{"compound": "MgCl₂(0001)/tetragonal MoO₂(101) interface", "method": "ML-r²SCAN+rVV10", "remark": "this method failed a lab check", "W_sep [J m⁻²]": 0.4}
{"compound": "Ge₂Sb₂Te₅(0001)/trigonal SiO₂(10-10) interface", "method": "ML-r²SCAN+rVV10", "remark": "this method failed a lab check", "W_sep [J m⁻²]": 0.6}